Surrogate-model predictions

At the ML-estimated HSE06 level, the nearest-neighbour configuration of F occupying one C site and the O-on-C substitution in 4H-SiC (remark: shallow levels aren't counted) shows a transition level for +5/+3 relative to the VBM of 0.17 eV.

At the ML-estimated HSE06 level, vacancy-assisted Se on O sites (with V_O), q = -2 in Al2O3 (corundum) shows an activation energy for migration of 5.44 eV.

According to ML-estimated HSE06, Ba on Mo's site next to O on S's site in 2H-MoS2 has a neutral complex dissociation energy of 1.27 eV.

At the ML-predicted HSE06 level, the nearest-neighbour pair of substitutional Ti on the Ga site and C on the N sublattice in wurtzite GaN shows a complex binding energy, C_N(0) + Ti_Ga(+1) → C_N–Ti_Ga(+1) of 0.07 eV.

At the ML-HSE06 level, copper at a zirconium site paired with interstitial nitrogen in monoclinic ZrO2 [P21/c] shows a binding energy (positive if they attract) (between neutral defects) of 4.06 eV.

At the ML-HSE06 level, bismuth at a carbon site next to an extra, interstitial nitrogen atom in C [Fd-3m] shows a binding energy for Bi_C(+1) + N_i(0) → Bi_C–N_i(+1) of 0.69 eV.

At the ML-estimated HSE06 level, the Ba_Si-S_O complex in α-quartz SiO2 [P3221] shows a charge-neutral pair binding energy of 3.59 eV.

According to surrogate HSE06, the O_N-Sc_B complex in bulk hexagonal BN has a binding energy (Fermi level at mid-gap) of 1.7 eV.

At the surrogate r2SCAN level, Fe atom at an interstitial site with charge +2 in SnO (tetragonal) shows a migration barrier of 0.67 eV.

At the ML-HSE06 level, Ge on Si's site next to Zr on Si's site in beta-Si3N4 (remark: shallow levels aren't counted) shows a 0/-2 level below the conduction band minimum of 1.39 eV.

According to surrogate HSE06, a complex of substitutional Mg on the Hf sublattice and S at an O site in polar orthorhombic HfO2 has a binding energy of the pair in charge state 0 of 1.79 eV.

At the estimated HSE06 level, the Al_Mg-C_i pair in rock-salt MgO shows a pair binding energy at total charge +5 of -1.33 eV.